A fitted model's guesses for materials that may not exist (not first-principles results):

Task: estimate the ML-r²SCAN+rVV10 result for ML MoTe$_{2}$ on a Pt(111) electrode.
Answer: work of adhesion W$_{adh}$ for rigid separation 1.41 J m⁻²

Q: What does ML-r²SCAN+rVV10 give for ML BiOI on a Cu$_{3}$Au(111) electrode?
A: The work of adhesion W$_{adh}$ for rigid separation is 0.47 J m⁻².

Q: What does ML-r²SCAN+rVV10 give for ML PtS$_{2}$ on a Ni(111) electrode?
A: The work of adhesion W$_{adh}$ for rigid separation is 1.77 J m⁻².

Q: What does ML-r²SCAN+rVV10 give for ML PtSe$_{2}$ on a HfSiS electrode?
A: The work of adhesion W$_{adh}$ for rigid separation is 0.30 J m⁻².

Task: estimate the ML-r²SCAN+rVV10 result for ML HfSe$_{2}$ on a NbC(100) electrode.
Answer: work of adhesion W$_{adh}$ for rigid separation 0.84 J m⁻²

Q: What does ML-r²SCAN+rVV10 give for monolayer PdSe2 on Sb(0001)?
A: The work of adhesion W$_{adh}$ for rigid separation is 0.32 J m⁻².

Task: estimate the ML-r²SCAN+rVV10 result for ML InSe on a Fe(110) electrode.
Answer: work of adhesion W$_{adh}$ for rigid separation 2.31 J m⁻²

Q: What does ML-r²SCAN+rVV10 give for ML WS$_{2}$ on a Bi(0001) electrode?
A: The work of adhesion W$_{adh}$ for rigid separation is 0.28 J m⁻².

Task: estimate the ML-r²SCAN+rVV10 result for ML arsenene on a Re(10$\bar{1}$0) electrode.
Answer: work of adhesion W$_{adh}$ for rigid separation 3.56 J m⁻²

Task: estimate the ML-r²SCAN+rVV10 result for ML ZrSe$_{2}$ on a PtTe electrode.
Answer: work of adhesion W$_{adh}$ for rigid separation 0.30 J m⁻²

Task: estimate the ML-r²SCAN+rVV10 result for ML SnS$_{2}$ on a Tl(10$\bar{1}$0) electrode.
Answer: work of adhesion W$_{adh}$ for rigid separation 0.54 J m⁻²

Q: What does ML-r²SCAN+rVV10 give for ML PdS$_{2}$ on a TiN(110) electrode?
A: The work of adhesion W$_{adh}$ for rigid separation is 2.48 J m⁻².

Task: estimate the ML-r²SCAN+rVV10 result for ML WSSe (S side down) on an In(101) electrode.
Answer: work of adhesion W$_{adh}$ for rigid separation 0.42 J m⁻²

Task: estimate the ML-r²SCAN+rVV10 result for ML α-In$_{2}$Se$_{3}$ (tetrahedral In down) on a Sb(0001) electrode.
Answer: work of adhesion W$_{adh}$ for rigid separation 0.22 J m⁻²

Task: estimate the ML-r²SCAN+rVV10 result for ML SnO on a ZrC(100) electrode.
Answer: work of adhesion W$_{adh}$ for rigid separation 0.57 J m⁻²

Task: estimate the ML-r²SCAN+rVV10 result for monolayer arsenene on Ta(100).
Answer: work of adhesion W$_{adh}$ for rigid separation 5.62 J m⁻²

Q: What does ML-r²SCAN+rVV10 give for ML HfS$_{2}$ on an As(01$\bar{1}$2) electrode?
A: The work of adhesion W$_{adh}$ for rigid separation is 0.34 J m⁻².

Task: estimate the ML-r²SCAN+rVV10 result for ML WS$_{2}$ on a NiTe$_{2}$ electrode.
Answer: work of adhesion W$_{adh}$ for rigid separation 0.29 J m⁻²

Task: estimate the ML-r²SCAN+rVV10 result for ML GeS on a Mo(110) electrode.
Answer: work of adhesion W$_{adh}$ for rigid separation 4.21 J m⁻²

Task: estimate the ML-r²SCAN+rVV10 result for ML WSSe (S side down) on a PdTe$_{2}$ electrode.
Answer: work of adhesion W$_{adh}$ for rigid separation 0.28 J m⁻²

Q: What does ML-r²SCAN+rVV10 give for ML Bi$_{2}$Se$_{3}$ on an Ag(111) electrode?
A: The work of adhesion W$_{adh}$ for rigid separation is 0.78 J m⁻².

Task: estimate the ML-r²SCAN+rVV10 result for ML SnS$_{2}$ on a Cd(10$\bar{1}$0) electrode.
Answer: work of adhesion W$_{adh}$ for rigid separation 0.50 J m⁻²

Task: estimate the ML-r²SCAN+rVV10 result for ML MoS$_{2}$ on a TiS$_{2}$ electrode.
Answer: work of adhesion W$_{adh}$ for rigid separation 0.28 J m⁻²

Task: estimate the ML-r²SCAN+rVV10 result for ML HfSe$_{2}$ on a Ti$_{2}$CCl$_{2}$ electrode.
Answer: work of adhesion W$_{adh}$ for rigid separation 0.24 J m⁻²